Surrogate-model predictions

When V$_{2}$GaC(0001) on a TiSe(10$\bar{1}$0) substrate is calculated with ML-estimated r2SCAN+rVV10, the ideal work of separation is 3.11 J/m^2.
We ran ML-estimated r2SCAN+rVV10 on a Pt$_{3}$Sn(111)/Ta$_{2}$Si(101) stack (remark: this method has passed no lab check, and failed one on pairs that react) and found that its ideal work of separation is 3.95 J/m^2.
When Pt$_{2}$Si(112) on a WO$_{3}$(001) substrate is calculated with ML-estimated r2SCAN+rVV10 (remark: this method failed a lab check: work of separation), the ideal work of separation is 0.71 J/m^2.
When F-43m ScPdSb(110) on I-42d MgGeP2(110) is calculated with ML-estimated r2SCAN+rVV10, the ideal work of separation is 1.6 J/m^2.